Estimates, from a fitted model

Columns: ML-estimated band gap [electron volts]; ML-estimated Young's modulus [GPa]; ML-estimated bulk modulus [GPa]; ML-estimated ΔH_f [eV/atom]; ML-estimated melting temperature [K]
BiCuSBr₂: 1.1 39.0 34.3 -0.55 762
In₂PtS₃.₄Se₀.₆: 1.4 60 50 -0.64 1282
MgTa₂S₃.₇O₀.₃: 1.2 147 107 -1.44 1855
Nb2H15N6F7: 4.6 33.7 20.2 -1.16 456
Sn0.2Ge0.8Se2: 2.1 31.1 20.9 -0.36 886
Ba3Fe(VO4)3: 1.9 80 77 -2.78 1562
Hf₀.₈₅Zr₀.₁₅Se₂: 1.1 57 36.2 -1.47 1646
SmVSe2O8: 2.7 93 62 -2.01 1041
LiTa₃As₄O₁₂: 3.6 80 51 -2.16 1301
Co₁.₃₄₄Cu₀.₅₇₆N₀.₀₉O₀.₉₉ (Pn-3m): 1.3 146 171 -0.75 1368
Ga0.15In1.85Se5: 1.7 34.2 23.1 -0.45 914
SnY₄S₄: 0.70 91 68 -2.03 1984
Cu₂Ga₄Se₇: 1.6 72 55 -0.65 1291
ZnInSbSe: 0.9 61 52 -0.44 1173
V0.05Si0.95O2: 4.1 102 52 -3.08 1485
Fe0.1Lu0.9N: 1.5 269 179 -1.83 2418